Note: every value here is a machine-learned estimate of the named method's result; none was calculated or measured. Some random noise has been added.

[ML-estimated HSE06] The binding energy for neutral defects (> 0 is attractive) for a Li_i-V_Si pair in zincblende SiGe (chemically ordered alloy) is 1.70 eV.
Entry for Cl at an interstitial site attached to a vacant site bordered by three Mg in substitutional positions in diamond cubic Si (Fd-3m): ML-estimated HSE06 sequential binding energy (energy with which the preformed neutral cluster holds one further neutral interstitial) = about 4.5 eV.
Modelling the carbon–iron complex (C(i)–Fe(i)) in zinc-blende Si0.5Ge0.5 (ordered alloy structure) with ML-estimated HSE06, one finds that the Eb (energy released on pairing) for neutral pair from neutral constituents is 1.80 eV.
The ML-estimated HSE06 functional places the binding energy of the added interstitial for the complex formed when Hf at an interstitial site joins a monovacancy with three Ga substituted in its first shell in diamond-cubic Ge (Fd-3m) (remark: all defects neutral) at 2.7 eV.
Checked the ML-estimated HSE06 complex binding energy for neutral defects (> 0 is attractive) for a S–N defect pair (S_Ge–Nᵢ) in zincblende SiGe (chemically ordered alloy) and got 1.7 eV.
For the Ta interstitial added to the P3V cluster in diamond-cubic Ge, the interstitial detachment energy (cost of moving the added interstitial far from the cluster, all species neutral) expected from ML-estimated HSE06 is 3.2 eV.
Using ML-estimated HSE06, we find that the interstitial trapping energy (energy before capture minus energy after, neutral charge states throughout) for one Mo atom in an interstitial position trapped by the vacancy-dopant cluster P3V in diamond cubic Si (Fd-3m) is about 2.92 eV.
In this work, the total association energy (energy released when the vacancy and all dopants come together, all species neutral) for a single NAs3V defect in diamond cubic Si (Fd-3m) at the ML-estimated HSE06 level is 8.0 eV.
ML-estimated HSE06 predicts the association energy (energy cost of separating the pair) for neutral defects for the complex formed by a Si vacancy and vanadium at an interstitial site in zinc-blende Si<sub>0.5</sub>Ge<sub>0.5</sub> (chemically ordered alloy) to be 3.2 eV.
The short answer is that the ML-estimated HSE06 attachment energy (one extra neutral interstitial joining a neutral cluster, positive if bound) for an extra O atom between lattice sites trapped by a vacancy decorated with four As on adjacent substitutional sites in diamond cubic Si (Fd-3m) is 0.8 eV.
The ML-estimated HSE06 attachment energy (one extra neutral interstitial joining a neutral cluster, positive if bound) for the Pt_i defect bound to the vacancy-centred P2V cluster in diamond-cubic Ge is about 3.87 eV.
According to ML-estimated HSE06, the binding energy (positive if they attract) (between neutral defects) for Zn on Si's site next to interstitial Hf in diamond cubic Si (Fd-3m) equals 2.4 eV.
